Estimates, from a fitted model

Columns: ML-estimated Debye temperature θ_D [K]; ML-estimated temperature of fusion [K]; ML-estimated formation enthalpy per atom [eV per atom]; ML-estimated bulk modulus [GPa]; ML-estimated highest phonon frequency [cm⁻¹]
Co17Ge4: 380, 1400, -0.11, 180, 282
Rb0.9Cs0.1CuZrTe3: 160, 1200, -0.93, 29, 203
Si1.5Ga1.5Pd2 (P-3m1): 300, 1000, -0.52, 130, 341
SmGePt3: 220, 1700, -0.94, 150, 250
Mn2YAl: 380, 1500, -0.30, 78, 320
MgSbS: 280, 1200, -0.91, 44, 323
BaSe6: 160, 750, -0.64, 19, 252
V5B2P: 730, 2500, -0.81, 230, 683
MnAl2 (Fddd): 530, 1400, -0.23, 100, 378
VSn7Rh4: 250, 1300, -0.40, 120, 254
Re0.9Mo0.1 (P42/mnm): 380, 3000, 0.00, 350, 197
Er6CoTe2: 190, 1600, -0.79, 61, 173
In2Mg: 180, 670, -0.13, 43, 166
HgO5RbSc: 250, 1000, -1.55, 55, 850
Ca2RhTaO6: 500, 2400, -2.79, 180, 817
Ni2Sb2Sr: 230, 1400, -0.58, 62, 209
SrVBi2: 160, 1200, -0.48, 46, 198
SbMo3: 370, 1900, -0.05, 210, 268
Sr2CuTe0.22W0.78O6: 370, 1900, -2.45, 140, 849
Fe0.36Pd0.64: 320, 1600, -0.15, 180, 239
Cu3SnN: 260, 990, 0.13, 110, 495
YLa2Bi2Se2O4: 240, 1600, -2.48, 70, 477
Ba3Al2.3Ga0.7NbSi2O14: 460, 1800, -3.24, 100, 1027
SmIn3Pd: 210, 1200, -0.68, 76, 193
NdCoB4 (I4/mmm): 660, 2100, -0.57, 180, 887
Ba1.92Sr0.08GeO4: 320, 1900, -2.83, 75, 772
Na0.8K0.2AsF6: 210, 530, -2.59, 9, 710
ZrB1.9Ga0.1: 880, 3200, -1.02, 230, 784
YbNi4Sn: 280, 1500, -0.41, 150, 278
Si2Mo5P3: 510, 2100, -0.54, 230, 510
Sn0.95Si0.05: 200, 500, -0.01, 50, 233
TlSb2: 130, 570, -0.03, 33, 131